Estimates for ideal, clean interfaces

Within surrogate r2SCAN+rVV10, P4/mmm FePt(001) on R-3c LaAlO3(01-12) (remark: this method failed a lab check: work of separation) is found to have a work of separation of 1.6 J/m².
Fd-3m Si(110) on Pn-3m Ag2O(110) was studied in surrogate r2SCAN+rVV10, where its work of separation equals 3.7 J/m².
Im-3m Ta(110) on R-3m Ba2PCl(10-14) was studied in surrogate r2SCAN+rVV10 (remark: this method failed a lab check: work of separation), where its work of separation equals 1.4 J/m².
Within surrogate r2SCAN+rVV10, monoclinic Ni3Sn4(100)/rhombohedral KYS2(0001) (remark: this method failed a lab check: work of separation) is found to have a work of separation of 0.3 J/m².
Zr(0001)/NaTaO3(120) (orthorhombic perovskite structure) was studied in surrogate r2SCAN+rVV10 (remark: this method failed a lab check: a work of adhesion's change between two substrates), where its work of separation equals 2.3 J/m².
Within surrogate r2SCAN+rVV10, c-BN(111)B/rock-salt KF(100) is found to have a work of separation of 0.7 J/m².
Within surrogate r2SCAN+rVV10, β-Ta2N(10-10)/hexagonal Ti3Se4(10-10) is found to have a work of separation of 2 J/m².
Pmmn TaNi3(001) on R-3 MgPdF6(0001) was studied in surrogate r2SCAN+rVV10 (remark: this method failed a lab check: work of separation), where its work of separation equals 3.4 J/m².
Within surrogate r2SCAN+rVV10, monoclinic BiSe2(100)/cubic InP(100) is found to have a work of separation of 1.5 J/m².
Within surrogate r2SCAN+rVV10, Fm-3m ZrC(100) on Fm-3m Co2MnSn(100) is found to have a work of separation of 3.5 J/m².
P-6m2 ZrTe(11-20) on C2/m Gd3BiO3(001) was studied in surrogate r2SCAN+rVV10 (remark: this method failed a lab check: work of separation), where its work of separation equals 1.5 J/m².
monoclinic HgCdO2(100)/rhombohedral NaTlO2(10-14) was studied in surrogate r2SCAN+rVV10, where its work of separation equals 1 J/m².
P63/mmc Ti2GaC(0001) on P-43m Cu3NbS4(110) was studied in surrogate r2SCAN+rVV10 (remark: this method failed a lab check: work of separation), where its work of separation equals 2.7 J/m².
Within surrogate r2SCAN+rVV10, fcc Pt(110)/cubic Bi2Sn2O7(110) (remark: this method failed a lab check: work of separation) is found to have a work of separation of 1 J/m².
Within surrogate r2SCAN+rVV10, Pmmn Cu3Sn(100) on R-3c GaF3(01-12) (remark: this method failed a lab check: work of separation) is found to have a work of separation of 0.5 J/m².
Rh(111)/In2O3(01−12) (corundum structure) was studied in surrogate r2SCAN+rVV10 (remark: this method failed a lab check: a work of adhesion's change between two substrates), where its work of separation equals 2 J/m².